Machine-learned estimates follow: all values approximate what the named method would give, and none is a calculation or measurement. Some random noise has been added.

The ML-HSE06 data give the defect-defect binding energy for an extra B atom between lattice sites paired with Re on a host lattice site at nearest-neighbour distance in germanium (remark: all defects neutral) as 2.5 eV.
The short answer is that the ML-r2SCAN relaxed interfacial work of separation for Pb(001) on ζ-Fe2N-type Mo2C(111) with 2.7e14 S atoms per square centimetre between them (remark: not checked against measurements) is about 0.77 J/m2.
Next is the MoSi2/Ge(110) interface with substitutional Sn (remark: an idealized interface), where ML-r2SCAN puts the interfacial segregation energy (energy at the preferred interface site, taking the semiconductor interior as zero) at about -0.4 eV.
The defect-pair binding energy obtained with ML-HSE06 for a defect pair in bixbyite Sc2O3 with interstitial Pd next to a single O interstitial (remark: all defects neutral) is about 3.0 eV.
We consider the complex formed when one B atom in an interstitial position joins a vacancy whose nearest neighbours include two S in germanium (remark: all defects neutral), for which the ML-HSE06 stepwise interstitial binding energy is 3.0 eV.
What does ML-r2SCAN give for the interfacial segregation energy (energy at the preferred interface site, taking the semiconductor interior as zero) of a single Ru interstitial at the plane of contact between Os and Si(111) (remark: an idealized interface)? about -2.0 eV.
Q: What is the ML-HSE06 binding energy (cost of moving the two defects far apart, all species neutral) for a defect pair in SiGe (F-43m) with Zr substituting for Si next to the H_i defect? A: 1.21 eV.
At the ML-HSE06 level, the neutral-pair binding energy (positive when the pair is more stable than its separate neutral parts) for one Ru atom in an interstitial position immediately neighbouring F at an interstitial site in diamond is about 4.41 eV.
Evaluating the binding energy (neutral pair relative to its separate neutral parts, positive if bound) for the Cr-on-Zr substitution immediately neighbouring one La atom in place of a host Zr atom in zircon, ZrSiO4 with ML-HSE06 gives 1.3 eV.
